Estimates, from a fitted model

# ML-estimated band gap E_g [eV]; ML-estimated formation enthalpy per atom [eV/atom]; ML-estimated modulus of compression [GPa]
La4Co(SbS5)2 | 1.14 -1.60 56
barium calcium erbium telluride Ba0.9Ca0.1Er2Te4 | 1.42 -1.69 41.5
O0.05Li0.95AlB14 | 1.78 -0.21 182
cerium indium sulfide CeInS3 | 1.23 -1.59 70
AlCu0.9Ag0.1Se2 | 2.67 -0.78 72
lead silver selenide Pb0.8Ag0.2Se | 0.40 -0.41 49.9
Eu3Zn3SiS3O5 | 2.35 -2.40 87
Na2FeSnS4 | 1.61 -0.91 34.9
Ge0.56Sn0.44O2 | 4.02 -1.96 219
Hg3Sb2(SCl4)2 | 3.36 -0.77 18.6
TlAlSe6P2 | 2.20 -0.46 22.3
Na-K-Be-Bi compound Na0.4K0.6BeBi | 0.46 -0.21 29.5
barium mercury sulfide Ba0.7Hg0.3S | 2.52 -1.79 45.0
Ba3Lu2(PO4)4 | 6.86 -3.30 76
Rb1.5Cs0.5LiVS4 | 2.11 -1.30 18.9
Ga1.7Cu0.3Se2.65 | 1.84 -0.71 47.9